Surrogate-model predictions

| Crystal | Functional | Remark | Interfacial work of separation [J/m2] |
|---|---|---|---|
| NbGe2(0001) on a RbNdS2(0001) substrate | surrogate r²SCAN+rVV10 | this method failed a lab check: work of separation | 0.3 |
| TiN(100) on a TlBiS2(0001) substrate | surrogate r²SCAN+rVV10 | this method failed a lab check: work of separation | 0.34 |
| TmAu(100) on a tetragonal ZrO2(001) substrate | surrogate r²SCAN+rVV10 | this method failed a lab check: work of separation | 2.42 |
| AuSn4(001) on a Fe2B(101) substrate | surrogate r²SCAN+rVV10 | - | 2.41 |
| SiO2(100) [I-42d] on a BaSe3(001) substrate | surrogate r²SCAN+rVV10 | - | 1.6 |
| LaMg3(100) on a Cs2O(10-14) substrate | surrogate r²SCAN+rVV10 | this method failed a lab check: work of separation | 0.94 |
| Zr5Si3(10-10) on a ZrMo2(110) substrate | surrogate r²SCAN+rVV10 | - | 5.28 |
| Ce(001) bonded to W-terminated W2B(001) | surrogate r²SCAN+rVV10 | this method has passed no lab check, and failed one on pairs that react | 3.93 |